ML estimates for known or invented materials (not calculations).

ML-r²SCAN run on a-Al0.37Y0.32Ta0.31OxNy (N/(N+O) = 0.08) (remark: a learned potential made the glass) finished: dielectric constant κ (static) = 16
ML-r²SCAN, quasi-harmonic to first order run on zinc orthotitanate (Zn2TiO4) in No. 148 finished: mean linear thermal expansion coefficient at room temperature from r2SCAN = 1 ppm/°C
ML-r²SCAN with HSE06 band edges run on CaB4S7 in No. 31, point defect Fe_Ca (remark: further charges may be stable) finished: acceptor level (0/1-) above Ev = 2.6 eV
ML-r²SCAN run on Ta2Ir2N3(10-17) slab in No. 166 finished: electron work function = 4.5 eV